A fitted model's guesses for real and hypothetical materials:

[ML-r2SCAN] V2W3Mo4 (space group P-3m1): formation energy per atom = -0.1 eV atom⁻¹
[ML-HSE06] Ga₀.₀₅Te₀.₅₅S₀.₄ glass (remark: a learned potential made the glass): estimated gap without tail states = 1.4 eV
[ML-r2SCAN] Ca₂Pt₂Ag (space group C2/c): compression modulus = 82 GPa
[ML-r2SCAN+rVV10] Si₀.₈₂Hf₀.₁₈O₂ glass (remark: a learned potential made the glass): density (d) = 3.3 g/cc
[ML-HSE06] SrLaAgSe₂S (space group Cmcm), S vacancy (remark: further charges may be stable): (+1/0) defect level above the top of the valence band = 1.1 eV
[ML-r2SCAN with hybrid band edges] Zr₀.₃Hf₀.₇O₂ deposited on 4H-SiC (remark: a learned potential made the glass; this method failed a lab check): electron injection barrier = 0.7 eV
[ML-r2SCAN+rVV10] ordered Mg₀.₂Cd₀.₈Se (space group I-4): estimated band-gap energy = 1.5 eV
[ML-r2SCAN+rVV10] NiTe₂ contact to 1L MoSSe (Se side down): energy per unit area to separate the interface into unrelaxed slabs = 0.3 J/m^2
[ML-r2SCAN+rVV10] BL YTe₂Se (remark: this method failed a lab check): W_sep = 0.39 J/m^2
[an ML model of a dielectric-dependent hybrid + SOC] BaZrO3/BaTiO3 on LaScO3(001) (remark: this method failed a lab check): E_c(BaTiO₃) - E_c(BaZrO₃) = -1.4 eV
[ML-r2SCAN] Hf₂Nb₄Sn₁₂GeC₂ (space group R-3m): estimated band-gap energy = 0.0 eV
[an ML model of the study of adsorption in HSE06 (starting from r2SCAN's structures)] Cs₃NiC (space group Cmcm), (130) slab: E_ads of H₂O (HSE06) = -0.5 eV
[ML-r2SCAN] Fe₂SiPd (space group Fm-3m), (110) slab: E_ads(O) from r2SCAN = -0.7 eV
[ML-r2SCAN] TaO2 (space group C2/m), (31-2) surface: work function = 3.6 eV
[ML-r2SCAN] hexagonal YInO₃ (space group P6₃cm): electron band mass = 0.4 m_e
[ML-HSE06] TlSr₂GaS₅ (space group Ima2): formation energy per atom = -1.3 eV atom⁻¹
[ML-r2SCAN] GeOS (space group P2₁3), temp. 300 K: phonon thermal conductivity of the isotopically pure crystal = 1.8 W/mK
[ML-r2SCAN with HSE06's shift] Ta₀.₄₉Bi₀.₃Zr₀.₂₁O₂.₀₉₅ glass (remark: a learned potential made the glass; this method failed a lab check): estimated Tauc gap = 4.2 eV
[ML-r2SCAN+rVV10 with HSE06 band edges] monolayer MoSe2 on NiSi2(111) (remark: this method failed a lab check): φ_Bn = 0.7 eV
[ML-r2SCAN with HSE06 band edges] fluorite-type RaF₂, Cl replacing F (remark: further charges may be stable): (0/−1) defect level above the top of the valence band = 7.8 eV
[ML-r2SCAN with HSE06 band edges] CaCd₂As₂ (space group P-1), Ca vacancy, at the defect's most favorable μ limit (remark: further charges may be stable): energy of defect formation with the Fermi level at the gap centre = 0.6 eV
[ML-r2SCAN] Fe₅NPt₄ (space group P4/m), (110) slab: surface formation energy = 2.0 J/m^2
[ML-r2SCAN] AlSiHfOxNy glass (Al:Si:Hf = 73:22:5, O:N = 46:54) (remark: a learned potential made the glass): total dielectric constant (electronic + ionic) = 10
[ML-HSE06] MnFeF₆ (space group P1), (01-1) slab, from the bulk band edges: VBM depth below vacuum = 9.8 eV
[ML-r2SCAN+rVV10] tetragonal BaSrTi₂O₆(110) [perovskite (100)] covered by hexagonal Zr₅Ge₃(0001) (remark: this method failed a lab check): ideal work of separation = 2.8 J/m^2
[ML-r2SCAN] YMnPdSi₂ (space group I-4m2), (112) slab: work function = 4.2 eV
[ML-r2SCAN] Zr₂Pt₉Cu (space group P4/mmm), (112) slab: surface formation energy = 2.0 J/m^2
[ML-HSE06 + SOC] InP₀.₂₅As₀.₇₅/Mg₀.₁₈₇₅Cd₀.₈₁₂₅Se heterojunction on InAs₀.₂₅P₀.₇₅(001) (remark: this method failed a lab check): E_c(Cd₀.₈₁₂₅Mg₀.₁₈₇₅Se) - E_c(InAs₀.₇₅P₀.₂₅) = 0.3 eV
[ML-r2SCAN+rVV10 with HSE06 band edges] orthorhombic P₂O₅(100)/rhombohedral CdCN₂(01-12) stack: E_v(P₂O₅) - E_v(CdCN₂) = -5.3 eV
[ML-r2SCAN] Ra₂Th₅V₂Pd₃O₂₀ (space group C2/m), (001) slab: surface formation energy = 0.9 J/m^2
[ML-r2SCAN+U] Rb3NiO3 (space group P-3): compression modulus = 30 GPa
[ML-r2SCAN with HSE06 band edges] Y₂Ge₂O₇ (space group C2/m), Al replacing Ge, at the defect's most favorable μ limit (remark: further charges may be stable): energy of defect formation with the Fermi level at the gap centre = 0.4 eV